Surrogate-model predictions

Crystal  Functional  Remark  Result
hexagonal GaN(0001)B/6H SiC(0001)B interface  surrogate r2SCAN+rVV10  -  interface separation energy 4.42 J/m²
Si2N2O(100)/AlN(11-20) interface  surrogate r2SCAN+rVV10  -  interface separation energy 2.74 J/m²
Pt(001) on HfGeO4(001) (scheelite structure)  surrogate r2SCAN+rVV10  this method failed a lab check: a work of adhesion's change between two substrates  work of interfacial separation per unit area 0.95 J/m²
Zr(10-10)/CoPt(100) interface  surrogate r2SCAN+rVV10  -  interface separation energy 5.12 J/m²
Cu2GeTe3(010)/NbSe2(0001) interface  surrogate r2SCAN+rVV10  -  interface separation energy 0.34 J/m²
Pnma HfSi(110) on P63/mmc Er(0001)  surrogate r2SCAN+rVV10  -  interface separation energy 2.83 J/m²
Pm-3m YPd3(111) on P63/mmc Co(0001)  surrogate r2SCAN+rVV10  -  interface separation energy 3.11 J/m²
NaYS2(10-11)/Th3N4(0001) interface  surrogate r2SCAN+rVV10  -  interface separation energy 0.84 J/m²